# Output of a DFT surrogate for possibly hypothetical materials (not calculations)

We ran ML-r²SCAN on Al3VCu2 in Cmcm and found that its bulk resistivity at room temperature is 29.7 μΩ·cm.